Estimates, from a fitted model

# ML-estimated band gap [eV]; ML-estimated ion-clamped dielectric constant; ML-estimated Hill shear modulus [GPa]
Bi1.68Sb0.32Te2S 0.26, 25.3, 19.6
BaS0.97Se0.03 3.72, 4.39, 26.3
S0.98O0.02 2.74, 4.61, 5.8
GaAl0.92Ag2Te4In0.08 1.67, 8.0, 17.4
Ga0.4In1.6S3 (gallium indium sulfide) 2.41, 5.9, 21.3
Zn0.99Cd0.01S (zinc cadmium sulfide) 3.63, 5.1, 32.3
K5SiSb3 1.17, 6.6, 8.4
LaBi2Se4F 0.74, 13.2, 24.6
GaSb0.38As0.62 0.82, 12.8, 41.1
Na14Fe4O13 (sodium iron oxide) 2.16, 3.09, 24.5
Ni11SO11 3.23, 5.4, 83
Sn0.6Pb3.4SeBr6 2.45, 6.7, 9.6
GeS0.03Se0.97 1.19, 13.9, 19.5
Al0.2B0.8Sb 1.29, 11.2, 65
EuPrAu0.75Cu0.25S3 1.70, 7.5, 28.8
Na3AsSe2O2 2.40, 3.70, 11.6